Estimates from a network trained on simulations for real and hypothetical materials.

- monoclinic PbReO4F (No. 9): ML-HSE06 high-frequency dielectric constant ε∞ 3.44
- tetragonal Ca3Ga4SO12 (No. 82): ML-r2SCAN0 high-frequency dielectric constant ε∞ 2.85